Estimates, from a fitted model

Columns: ML-estimated enthalpy of formation ΔH_f [eV/atom]; ML-estimated bulk modulus K [GPa]; ML-estimated highest zone-centre phonon frequency [meV]; ML-estimated microhardness [GPa]; ML-estimated Debye characteristic temperature [kelvin]
ZnTeSe4 = -0.26, 26.7, 30, 1.5, 190
Mn3N1.15O0.8 = -0.84, 131, 76, 9, 470
Ho7Fe6In23 intermetallic = -0.33, 80, 26, 2.7, 230
VO2H (P21/m) = -2.04, 115, 250, 9, 570
platinum phosphide Pt5P2 = -0.41, 218, 50, 4.3, 200
Cs2Fe3MoSe3O16 = -1.49, 42.5, 120, 3.7, 290
MnInNi = -0.19, 83, 30, 3.5, 280
TiSe3S5 = -0.46, 15.5, 61, 1.1, 190
TlICl2 = -0.68, 13.8, 32, 0.43, 110
Co2Sn5 intermetallic = -0.11, 105, 30, 4.2, 300
CrBiS3 = -0.62, 54, 44, 2.6, 260
Rh4.222Ge0.8Ga0.2 = -0.21, 238, 33, 4.6, 360
Ba2NbPO3 = -2.65, 77, 82, 5.3, 310
aluminum hydride AlH2 (Fm-3m) = 0.02, 29.7, 220, 2.8, 460
rubidium bromide RbBr3 (I4/mcm) = -1.07, 8.3, 29, 0.35, 110
TeCl7I (P-1) = -0.49, 9.5, 48, 0.9, 130